Within ML-r²SCAN, Hf2V4Ga3C3 (C2/c) is found to have an ω_p of 2.30 eV.

Within ML-r²SCAN, Mg3Zr4ZnAg2Pt2 (P4/mmm) is found to have an ω_p of 3.76 eV.

TiMn2 (C2/m) was studied in ML-r²SCAN, where its ω_p equals 2.27 eV.

Ca2FeIr9 (P4/mmm) was studied in ML-r²SCAN, where its ω_p equals 3.75 eV.

Within ML-r²SCAN, Sr5Ti8Zn2Rh5 (P4/mmm) is found to have an ω_p of 2.27 eV.

Sc3Rh2Al4 (P-6) was studied in ML-r²SCAN, where its ω_p equals 3.00 eV.

MnFe2Ge3 (P6_3/mmc) was studied in ML-r²SCAN, where its ω_p equals 3.54 eV.

Zr5Y3Se (P6_3/mcm) was studied in ML-r²SCAN, where its ω_p equals 2.22 eV.

Within ML-r²SCAN, NiCoTe2 (Ibam) is found to have a plasma energy ħω_p (r2SCAN) of 2.47 eV.

Cu29Be3Ge4 (Cm) was studied in ML-r2SCAN, from the Fermi surface, where its average plasma frequency ω_p equals 5.37 eV.

Within ML-r2SCAN+rVV10, rhodium ditelluride (C2/m) is found to have an ω_p of 2.31 eV.

MgLa6In5 (C2/m) was studied in ML-r²SCAN, where its ω_p equals 2.27 eV.

TlCuPaS4 (P21/m) was studied in ML-r2SCAN+rVV10, where its ω_p equals 2.28 eV.

Within ML-r²SCAN, Hf2Zr4In9Ni2Te (P6_3/mmc) is found to have an ω_p of 2.41 eV.

Within ML-r²SCAN, CaLa2Rh4In3 (P-4m2) is found to have an ω_p of 3.06 eV.

SrIn2Cu7PPt6 (P4mm) was studied in ML-r²SCAN, where its ω_p equals 4.33 eV.

Ca8AgZn2 (C2/m) was studied in ML-r²SCAN, where its ω_p equals 2.69 eV.

Y2NbPtAu2 (P3m1) was studied in ML-r²SCAN, where its ω_p equals 3.01 eV.

Sc2Cu16Te8F7 (P4/n) was studied in ML-r2SCAN+rVV10, where its ω_p equals 1.94 eV.

Within ML-r²SCAN, Y3Hf3Sc6Ni2Pt4 (R-3) is found to have an ω_p of 1.74 eV.

Within ML-r²SCAN, ScCu2Zn9 (P6/mmm) is found to have an ω_p of 5.03 eV.

Within ML-r²SCAN, VNi14Si (Pmmm) is found to have an ω_p of 3.04 eV.

Li6SmAl2Cu3 (Pmmm) was studied in ML-r²SCAN, where its ω_p equals 4.59 eV.

Within ML-r²SCAN, Ge3PtCl (Imma) is found to have an ω_p of 3.12 eV.

Within ML-r²SCAN, Ti11In14SiGe7 (C2/m) is found to have an ω_p of 2.31 eV.

Hf4C2PS (I-4m2) was studied in ML-r²SCAN, where its ω_p equals 4.50 eV.

Ca2In3Ga6 (P-62m) was studied in ML-r²SCAN, where its ω_p equals 3.88 eV.

Within ML-r²SCAN, Ba7In2SbN2 (Cmmm) is found to have an ω_p of 1.50 eV.

Within ML-r²SCAN, TiV3Cu6Ni6 (Im-3) is found to have an ω_p of 2.47 eV.

Within ML-r2SCAN+rVV10, PdCr2Te4 (Fd-3m) is found to have an ω_p of 2.86 eV.

Ga7Al9SiAs15 (R3m) was studied in ML-r2SCAN+rVV10, where its ω_p equals 2.00 eV.

Within ML-r²SCAN, Sc3Fe15Co6Si7 (P4mm) is found to have an ω_p of 2.70 eV.